Estimated by a model fitted to DFT

Formula, Functional, Remark, Result
orthorhombic GeSe(001)/half-Heusler TaRuSb(110) interface, ML-predicted r2SCAN+rVV10, -, interface separation energy 1.66 J m⁻²
Cu(001) on a diamond-type C(111) substrate, ML-predicted r2SCAN+rVV10, this method failed its lab check, work of interfacial separation per unit area 1.56 J m⁻²